amorphous Ga$_{6}$Ge$_{7}$S$_{87}$ | ML-r²SCAN+D3 (remark: a learned potential made the glass) | formation energy: -0.1 eV atom⁻¹
amorphous As68Al32 oxynitride with 13% N | ML-r²SCAN (remark: a learned potential made the glass) | formation energy: -2.1 eV atom⁻¹
amorphous Ga31Te29Se40 | ML-r²SCAN+D3 (remark: a learned potential made the glass) | formation energy: -0.3 eV atom⁻¹
amorphous Si$_{0.83}$Ta$_{0.09}$La$_{0.08}$O$_{1.153}$N$_{0.568}$ | ML-r²SCAN (remark: a learned potential made the glass) | formation energy: -2.3 eV atom⁻¹